Estimates, from a fitted model

For each compound: ML-estimated band gap [eV]; ML-estimated modulus of compression [GPa]; ML-estimated high-frequency dielectric constant; ML-estimated indentation hardness [HV]; ML-estimated Young modulus [GPa]
K0.92Li0.08NaO: 3.4 40.0 2.7 169 48.7
KFeTiO4: 2.3 69 3.7 495 80
Gd2ZrSe5: 0.9 73 10 303 90
Al0.95In0.05As: 2.2 73 8 575 101
Li0.1Cs0.9AsSe2: 1.7 14.0 5.6 75 19.2
LiSc(GeO3)2: 5.5 99 3.2 773 136
BaBe2As2: 0.9 62 10 471 103
Na2Sr3GeAs4: 1.2 38.7 7.9 333 54